Approximate values: calculated results with some random noise added.

Property: binding energy (positive if they attract) (between neutral defects); system: a complex of a substitutional zirconium impurity at the aluminum site and a substitutional gallium impurity at the aluminum site (ZrAl–GaAl) in AlN; approximate HSE06 value: about -0.11 eV.
[approximate HSE06] The binding energy (positive if they attract) (between neutral defects) for Ba on Hf's site next to Sn on Hf's site in monoclinic HfO2 (P21/c) (remark: the host may rearrange around Ba_Hf–Sn_Hf(0); the host may rearrange around Ba_Hf(0)) is 0.6 eV.
Modelling Ga on Hf's site next to Y on Zr's site in HfZrO4 (Pc, an ordered alloy) with approximate HSE06, one finds that the binding energy (positive if they attract) (between neutral defects) is 1.10 eV.
In approximate HSE06, the binding energy (positive if they attract) (between neutral defects) associated with a complex of hydrogen in an interstitial position and a substitutional beryllium impurity at the gallium site (H$_{\mathrm{i}}$–Be$_{\mathrm{Ga}}$) in β-Ga$_2$O$_3$ (C2/m) is 3.49 eV.
The value we adopt for the approximate HSE06 binding energy (positive if they attract) (between neutral defects) of C on P's site next to P on In's site in zinc-blende InP (F-43m) is about 1.65 eV.
When a complex of substitutional tin and substitutional sulfur (SnC–SC) in C (Fd$\bar{3}$m) (remark: S_C–Sn_C(0) has rearranged away from the named sites; the host may rearrange around S_C–Sn_C(0); S_C–Sn_C(0) may not be converged) is treated with approximate HSE06, the binding energy (positive if they attract) (between neutral defects) is 0.2 eV.
In the approximate HSE06 description of a complex of substitutional nitrogen and substitutional carbon (NSi–CSi) in Si, the binding energy (positive if they attract) (between neutral defects) is about 0.73 eV.
Turning to a complex of hydrogen in an interstitial position and a substitutional oxygen impurity at the nitrogen site (H$_{\mathrm{i}}$–O$_{\mathrm{N}}$) in β-Si$_3$N$_4$ (remark: the host may rearrange around O_N–H_i(0); the host may rearrange around O_N(0)), the approximate HSE06 binding energy (positive if they attract) (between neutral defects) amounts to 3.99 eV.
The approximate HSE06 data give the binding energy (positive if they attract) (between neutral defects) for a complex of a substitutional oxygen impurity at the carbon site and a substitutional aluminum impurity at the silicon site (OC–AlSi) in 4H-SiC as 3.1 eV.
The approximate HSE06 binding energy (positive if they attract) (between neutral defects) for a complex of a substitutional yttrium impurity at the zirconium site and a substitutional yttrium impurity at the hafnium site (YZr–YHf) in HfZrO$_4$ (Pc, ordered alloy structure) is 0.4 eV.
The approximate HSE06 prediction for the binding energy (positive if they attract) (between neutral defects) of a complex of a substitutional nitrogen impurity at the oxygen site and a substitutional hafnium impurity at the indium site (NO–HfIn) in cubic In$_2$O$_3$ is about 1.38 eV.
Applied to a complex of a carbon vacancy and a substitutional sulfur impurity at the carbon site (VC–SC) in 4H-SiC, approximate HSE06 gives the binding energy (positive if they attract) (between neutral defects) as about 3.04 eV.
